Output of a DFT surrogate for real and hypothetical materials

| crystal | symmetry | method | onset of direct absorption at 10 per μm [eV] |
|---|---|---|---|
| orthorhombic Ti₇Si₇Ir₂O₃₂ | #19 | ML-r²SCAN shifted to the HSE06 gap | 2.29 |
| Li3CuF6 | P-1 | ML-r²SCAN+U shifted to the HSE06 gap | 4.28 |
| rhombohedral Ni₂GePt₃(PO₄)₆ | #146 | ML-r²SCAN+U shifted to the HSE06 gap | 2.69 |
| tetragonal AgGa₂AsSe₂ | #119 | ML-r²SCAN shifted to the HSE06 gap | 2.39 |
| orthorhombic Rb₂PBr | #62 | ML-r²SCAN+rVV10 shifted to the HSE06 gap | 2.93 |
| cubic Rb₂AgNpCl₆ | #225 | ML-r²SCAN+rVV10 shifted to the HSE06 gap | 4.74 |
| monoclinic Na₃WN₃ | #9 | ML-r²SCAN shifted to the HSE06 gap | 3.53 |
| monoclinic Ba₄Sc₄Au₃ClO₁₂ | #14 | ML-r²SCAN+rVV10 shifted to the HSE06 gap | 3.95 |
| monoclinic Rb₂NaZn₂H₅C₄O₁₄ | #14 | ML-r²SCAN+rVV10 shifted to the HSE06 gap | 7.98 |
| Rb4TiO4 | P-1 | ML-r²SCAN shifted to the HSE06 gap | 5.63 |
| cubic Li₃OBr | #221 | ML-r²SCAN shifted to the HSE06 gap | 6.54 |
| K2SnMg2S4 | C2/m | ML-r²SCAN+rVV10 shifted to the HSE06 gap | 3.32 |